Values estimated by a neural network for possibly hypothetical materials

ML-r2SCAN meta-GGA run on Mn4RhS8 (C2/m) finished: enthalpy of formation = -0.80 eV/atom
ML-r2SCAN, with HSE06's ε∞ run on Pd2ZrO6 (P-31m) finished: static k value = 21.5
ML-r2SCAN meta-GGA run on TiAl7 (P4/nmm), (111) slab finished: vacuum work function = 4.17 eV
an ML model of the study of a defect (r2SCAN, against HSE06's band edges) run on Ge9O3N10 (P63/m), C dopant on a N site (remark: further charges may be stable) finished: defect formation energy (DFE) with EF at the center of the band gap, under defect-favoring growth conditions = 2.47 eV
ML-r2SCAN+rVV10 run on 1L MoSi2N4/NbN(100) interface finished: rigid work of separation = 0.66 J/m^2
ML-r2SCAN with HSE06's shift run on a-Al0.43Ge0.41B0.16Ox (remark: a learned potential made the glass; this method failed a lab check) finished: predicted Tauc band gap = 4.80 eV
ML-r2SCAN with HSE06 band edges run on LaY2O4F (P32), Zr on Y's site, in the growth that favours it most (remark: further charges may be stable) finished: defect formation enthalpy with the Fermi energy at midgap = -0.89 eV
ML-r2SCAN meta-GGA run on a-Al0.67Ge0.33Ox (remark: a learned potential made the glass) finished: DC dielectric constant = 8.8
ML-HSE06 hybrid DFT run on Rb2Sr3Ta2W2O15 (P-3m1) finished: predicted Eg = 4.00 eV
ML-r2SCAN meta-GGA run on Ni4Zn4GaAl7 (P4/mmm), neutral Zn vacancy, Zn-rich finished: formation energy = -0.10 eV
ML-r2SCAN meta-GGA run on amorphous Ta59W24Ti17 oxide (remark: a learned potential made the glass) finished: DC dielectric constant = 17.9
ML-HSE06+SOC run on interface of GaSb with Mg0.1875Cd0.8125Se on a (001) ZnTe substrate (remark: this method failed a lab check) finished: VBO (first layer relative to the second layer) = 1.61 eV